Rough figures, taken from calculations and perturbed at random

crystal  space group  system  method  remark  result
low quartz (SiO₂)  -  C on the O site paired with Ga on the Si site  approximate HSE06  C_O–Ga_Si(-3) may not be converged; C_O–Ga_Si can rearrange into a lower defect  pair binding energy (positive if bound) for C_O²⁻ + Ga_Si¹⁻ -> (C_O–Ga_Si)³⁻ -1.36 eV
diamond cubic Si  -  substitutional In atom paired with the vacancy  approximate HSE06  -  pair binding energy (positive if bound) for In_Si¹⁻ + V_Si¹⁺ -> (In_Si–V_Si)⁰ 2.32 eV
baddeleyite (ZrO₂)  -  Cl on the O site paired with Y on the Zr site  approximate HSE06  the host may rearrange around Cl_O(+3); the host may rearrange around Y_Zr(+1)  pair binding energy (positive if bound) for Cl_O³⁺ + Y_Zr¹⁺ -> (Cl_O–Y_Zr)⁴⁺ 0.54 eV
wurtzite ZnO  P6₃mc, hexagonal  Si on the Zn site paired with Sn on the Zn site  approximate HSE06  -  pair binding energy (positive if bound) for Si_Zn²⁺ + Sn_Zn¹⁺ + e⁻ -> (Si_Zn–Sn_Zn)²⁺ 0.46 eV
θ-Al₂O₃  -  Ga on the Al site paired with N on the O site  approximate HSE06  -  pair binding energy (positive if bound) for neutral defects 0.2 eV
HfSiO₄  I4₁/amd, tetragonal  La on the Hf site paired with Ti on the Hf site  approximate HSE06  -  pair binding energy (positive if bound) for La_Hf¹⁺ + Ti_Hf¹⁺ -> (La_Hf–Ti_Hf)²⁺ 0.6 eV
HfO2  Pca21  Ta on Hf's site next to interstitial H  approximate HSE06  some electrons of Ta_Hf–H_i(-6) may be the host's own; Ta_Hf–H_i(-6) may not be converged; some electrons of Ta_Hf(-5) may be the host's own; Ta_Hf(-5) may not be converged  pair binding energy (positive if bound) for Fermi level at the conduction band minimum 0.21 eV
tetragonal SrTiO3  I4/mcm  Al on Ti's site next to Sc on Ti's site  approximate HSE06  sensitive to the host's soft mode; the perfect host can distort, which the reference lacks  pair binding energy (positive if bound) for Al_Ti¹⁻ + Sc_Ti¹⁻ -> (Al_Ti–Sc_Ti)²⁻ -0.17 eV
wurtzite GaN  P63mc  P on N's site next to a vacancy of Ga  approximate HSE06  P_N–v_Ga(0) can rearrange into a lower defect; P_N–v_Ga can rearrange into a lower defect  pair binding energy (positive if bound) for Fermi level at the valence band maximum 1.55 eV
beta-Ga2O3  C2/m  Al on Ga's site next to Zn on Ga's site  approximate HSE06  -  pair binding energy (positive if bound) for Al_Ga⁰ + Zn_Ga⁰ -> (Al_Ga–Zn_Ga)⁰ 0.13 eV
GaSb-I  -  Ga-on-Sb antisite defect paired with Te on the Sb site  approximate HSE06  -  pair binding energy (positive if bound) for Fermi level in the middle of the gap 0.4 eV
β-Si₃N₄  -  Ti on the Si site paired with a H interstitial defect  approximate HSE06  -  pair binding energy (positive if bound) for neutral defects 1.58 eV
InGaZnO4  P2/m  Hf on In's site next to a vacancy of In, an ordered alloy  approximate HSE06  Hf_In–v_In can rearrange into a lower defect; the host may rearrange around v_In(0)  pair binding energy (positive if bound) for neutral defects 1.56 eV
periclase (MgO)  -  Ga on the Mg site paired with an O-site vacancy  approximate HSE06  -  pair binding energy (positive if bound) for Ga_Mg¹⁺ + V_O²⁺ -> (Ga_Mg–V_O)³⁺ -0.77 eV
zinc-blende GaP  F-43m  Cd on Ga's site next to S on P's site  approximate HSE06  -  pair binding energy (positive if bound) for Fermi level at the valence band maximum 0.9 eV
cubic CdTe  -  Ga on the Cd site paired with a Cd-site vacancy  approximate HSE06  -  pair binding energy (positive if bound) for neutral defects 1.22 eV
2H-MoS2  P63/mmc  W on Mo's site next to a vacancy of S  approximate HSE06  -  pair binding energy (positive if bound) for neutral defects -0.14 eV
4H-SiC  -  Al on the Si site paired with N on the C site  approximate HSE06  -  pair binding energy (positive if bound) for Fermi level in the middle of the gap 0.84 eV
ordered Hf₀.₅Zr₀.₅O₂  Pc, monoclinic  Al on the Zr site paired with Sr on the Hf site, ordered alloy phase  approximate HSE06  the host may rearrange around Al_Zr–Sr_Hf(0)  pair binding energy (positive if bound) for neutral defects 0.82 eV
Ge-I  -  substitutional Si atom paired with a H interstitial defect  approximate HSE06  -  pair binding energy (positive if bound) for Si_Ge⁰ + Hᵢ¹⁺ -> (Si_Ge–Hᵢ)¹⁺ -0.02 eV
zircon-type ZrSiO₄  -  O-site vacancy paired with a H interstitial defect  approximate HSE06  the atom fills the vacancy  pair binding energy (positive if bound) for V_O⁰ + Hᵢ¹⁺ -> (V_O–Hᵢ)¹⁺ 1.64 eV
zinc-blende GaAs  F-43m  S on As's site next to Sn on Ga's site  approximate HSE06  -  pair binding energy (positive if bound) for S_As¹⁺ + Sn_Ga¹⁺ -> (S_As–Sn_Ga)²⁺ -0.49 eV
rutile SnO₂  -  In on the Sn site paired with Sb on the Sn site  approximate HSE06  -  pair binding energy (positive if bound) for neutral defects 2.42 eV
α-SnO  P4/nmm, tetragonal  F on the O site paired with a Sn-site vacancy  approximate HSE06  -  pair binding energy (positive if bound) for neutral defects 1.47 eV